A fitted model's guesses (not simulated directly)

[ML-r²SCAN+U] As1 Cr1 Mg3 O6 [R3̄c]: widest phonon gap = 10 cm-1
[ML-r²SCAN+rVV10] Hf2 Pu1 S6 [C2/m]: widest phonon gap = 8 cm-1
[ML-r2SCAN] C4 Ca15 Ge6 [Pmmm]: widest phonon gap = 589 cm-1
[ML-r2SCAN] Cr1 In1 S6 Sb2 [C2/c]: widest phonon gap = 3 cm-1